LaPb3/CdSe(0001); ML-r²SCAN; specific interface energy γi: -0.9 J m⁻²